Properties predicted by machine learning:

Within ML-r2SCAN, La3BeAg6TePtS9 (space group P-1) (at 300 K) is found to have a lattice contribution to thermal conductivity in the isotopically pure limit of 0.6 W m⁻¹ K⁻¹.

Mg3ZnTe4 (space group No. 24) (temperature: 300) was studied in ML-r²SCAN+rVV10, where its r2SCAN-BTE orientationally averaged lattice thermal conductivity at 300 K in the isotopically pure limit equals 9 W m⁻¹ K⁻¹.

Within ML-r2SCAN, C6H8MnO4 (space group No. 15) (evaluated at temperature T = 300 K) is found to have a lattice contribution to thermal conductivity in the isotopically pure limit of 1.8 W m⁻¹ K⁻¹.

Cs2NaTaSe4 (space group No. 70) was studied in ML-r²SCAN+rVV10, where its r2SCAN-BTE orientationally averaged lattice thermal conductivity at 300 K in the isotopically pure limit equals 0.3 W m⁻¹ K⁻¹.

Within ML-r2SCAN, Cu2ZnSnO4 (space group No. 4) (evaluated at temperature T = 300 K) is found to have a lattice contribution to thermal conductivity in the isotopically pure limit of 9 W m⁻¹ K⁻¹.

Within ML-r2SCAN, Li4Be3V3O12Cl (space group No. 15) is found to have a r2SCAN-BTE orientationally averaged lattice thermal conductivity at 300 K in the isotopically pure limit of 5 W m⁻¹ K⁻¹.

Cs2PbBr6 (space group No. 225) (evaluated at temperature T = 300 K) was studied in ML-r²SCAN+rVV10, where its lattice contribution to thermal conductivity in the isotopically pure limit equals 0.4 W m⁻¹ K⁻¹.

Ca2B2O5 (space group P212121) was studied in ML-r2SCAN, where its r2SCAN-BTE orientationally averaged lattice thermal conductivity at 300 K in the isotopically pure limit equals 3 W m⁻¹ K⁻¹.

Within ML-r2SCAN, KAlAs2O7 (space group No. 5) (evaluated at temperature T = 300 K) is found to have a lattice contribution to thermal conductivity in the isotopically pure limit of 2.8 W m⁻¹ K⁻¹.

KLiMgSiS4 (space group No. 82) was studied in ML-r²SCAN+rVV10, where its r2SCAN-BTE orientationally averaged lattice thermal conductivity at 300 K in the isotopically pure limit equals 3.0 W m⁻¹ K⁻¹.

Within ML-r2SCAN, Li2AlGaGe2 (space group No. 216) (temperature: 300) is found to have a r2SCAN-BTE orientationally averaged lattice thermal conductivity at 300 K in the isotopically pure limit of 11 W m⁻¹ K⁻¹.

Within ML-r2SCAN, Ti3In8Pt3O24 (space group Pc) is found to have a r2SCAN-BTE orientationally averaged lattice thermal conductivity at 300 K in the isotopically pure limit of 4 W m⁻¹ K⁻¹.

Ca3Ga6GeO14 (space group No. 194) (evaluated at temperature T = 300 K) was studied in ML-r2SCAN, where its lattice contribution to thermal conductivity in the isotopically pure limit equals 3 W m⁻¹ K⁻¹.

Within ML-r2SCAN, CoSO3·5H2O (space group No. 1) (temperature: 300) is found to have a r2SCAN-BTE orientationally averaged lattice thermal conductivity at 300 K in the isotopically pure limit of 2.0 W m⁻¹ K⁻¹.

Within ML-r²SCAN+rVV10, MnAl2Te4 (space group I-4) (at 300 K) is found to have a lattice contribution to thermal conductivity in the isotopically pure limit of 5 W m⁻¹ K⁻¹.

Within ML-r2SCAN, Y3V5Ga2O20 (space group No. 11) (evaluated at temperature T = 300 K) is found to have a lattice contribution to thermal conductivity in the isotopically pure limit of 2.9 W m⁻¹ K⁻¹.